Surrogate-model predictions

ML-predicted r2SCAN predicts that interstitially diffusing Cr in charge state +1 in HfO2 (polar orthorhombic) has a migration barrier of 2.66 eV. ML-estimated HSE06 gives a complex of a N_As substitution and Nb on the Ga site in zinc-blende GaAs (remark: shallow levels aren't counted) a +1/0 thermodynamic level (from VBM) of 0.44 eV. ML-estimated HSE06 gives antimony in place of one silicon atom next to a Sn_Si substitution in α-quartz SiO2 [P3221] (remark: shallow levels aren't counted) a +1/-1 level, VBM-referenced of 4.47 eV. ML-HSE06 gives Sn on C's site next to vanadium (V, which isn't a vacancy) on C's site in 4H-SiC [P63mc] a pairing energy for neutral defects (positive = bound) of 0.33 eV.